Estimates for ideal, clean interfaces

ML-predicted r2SCAN+rVV10 gives Fm-3m Al(100) on Pm-3m ZrRh3(100) a W_sep of 6.18 J m-2.

ML-predicted r2SCAN+rVV10 gives I4/m Hf5Te4(110) on Pnma Mg2SiO4(100) (remark: this method failed a lab check: work of separation) a W_sep of 0.66 J m-2.

ML-predicted r2SCAN+rVV10 predicts that I4/mcm Ta2Si(211) on Fm-3m Cu(100) has a W_sep of 3.87 J m-2.

ML-predicted r2SCAN+rVV10 gives LaPb3 (110) grown on TaB2 (10-11) a W_sep of 1.68 J m-2.

ML-predicted r2SCAN+rVV10 gives TiAl(101) on HfSi(111) (FeB structure) (remark: this method has passed no lab check, and failed one on pairs that react) a W_sep of 3.08 J m-2.

ML-predicted r2SCAN+rVV10 predicts that NiGe (001) grown on Pt2Ge3 (001) has a W_sep of 3.11 J m-2.

ML-predicted r2SCAN+rVV10 predicts that TiSi2 (001) [Fddd] grown on hexagonal C (0001) has a W_sep of 0.38 J m-2.

ML-predicted r2SCAN+rVV10 predicts that SiTe2 (0001) grown on TaRu (110) has a W_sep of 2.79 J m-2.

ML-predicted r2SCAN+rVV10 predicts that MgPd (100) grown on TaS2 (0001) has a W_sep of 2.2 J m-2.

ML-predicted r2SCAN+rVV10 gives Ba2TiO4 (001) grown on Sm2O2Se (01-11) a W_sep of 0.79 J m-2.

ML-predicted r2SCAN+rVV10 gives HfTe5 (010) grown on CoPt (001) a W_sep of 1.61 J m-2.

ML-predicted r2SCAN+rVV10 gives Al (110) grown on MgBr2 (0001) (remark: this method failed a lab check: work of separation) a W_sep of 0.24 J m-2.

ML-predicted r2SCAN+rVV10 predicts that HoHg (110) grown on cubic ZnS (100) (remark: this method failed a lab check: work of separation) has a W_sep of 2.02 J m-2.

ML-predicted r2SCAN+rVV10 predicts that Ga (010)/thortveitite-structured Y2Si2O7 (111) (remark: this method failed a lab check: a work of adhesion's change between two substrates) has a W_sep of 0.62 J m-2.

ML-predicted r2SCAN+rVV10 predicts that IrSi (101) grown on WC (11-20) has a W_sep of 3.92 J m-2.

ML-predicted r2SCAN+rVV10 predicts that Ru (0001)/anti-CdI2-structured Nb2C (01−12) (remark: this method has passed no lab check, and failed one on pairs that react) has a W_sep of 4.32 J m-2.

ML-predicted r2SCAN+rVV10 gives CuAlS2 (110) grown on Sr3BiN (110) a W_sep of 1.07 J m-2.

ML-predicted r2SCAN+rVV10 gives R-3 ZnSnF6(01-12) on R-3m CaGa2As2(10-14) a W_sep of 0.53 J m-2.

ML-predicted r2SCAN+rVV10 predicts that Fe (110)/MnP-structured NiSi (210) (remark: this method has passed no lab check, and failed one on pairs that react) has a W_sep of 3.6 J m-2.

ML-predicted r2SCAN+rVV10 predicts that Y2Ge2O7 (001) grown on Sr4P2O (001) has a W_sep of 1.27 J m-2.

ML-predicted r2SCAN+rVV10 predicts that Ru2Si (010) grown on K2O (110) (remark: this method failed a lab check: work of separation) has a W_sep of 1.19 J m-2.

ML-predicted r2SCAN+rVV10 gives P63/mcm Ti5Si3(10-10) on F-43m TiPtGe(110) (remark: this method failed a lab check: work of separation) a W_sep of 3.85 J m-2.

ML-predicted r2SCAN+rVV10 predicts that AuSn (10-10) grown on PbSe (111) (remark: this method failed a lab check: work of separation) has a W_sep of 0.51 J m-2.

ML-predicted r2SCAN+rVV10 predicts that TiAl3 (101) grown on HfB2 (0001) has a W_sep of 4.39 J m-2.